These calculated values have been blurred a little, so none is exact

Compound & System & Theory & E$_{b}$ for E$_{F}$ = E$_{v}$ + E$_{g}$/2 (> 0 is attractive) [eV] \\
\hline
low quartz (SiO$_{2}$) & complex of Li in an interstitial position and Mg at the Si position & approximate hybrid DFT (HSE06) & 3.11 \\